Task: estimate the ML-DFT (r2SCAN) result for CdIrF6 in R-3.
Answer: average electron effective mass 18.9 m_e